Output of a DFT surrogate for materials that may not exist (not simulated directly)

ML-r2SCAN+rVV10 gives amorphous Se-H-In-Te (23 at.% H, 20 at.% In and 15 at.% Te, balance Se) (remark: a learned potential made the glass) a density (d) of 5.03 g/cm^3.